{"formula": "MgZn2CrN4", "sg": "Pmn21", "xc": "ML-DFT-r2SCAN", "εs": 14.4}
{"formula": "KTa3O8", "sg": "P21/c", "xc": "ML-DFT-r2SCAN", "εs": 23.6}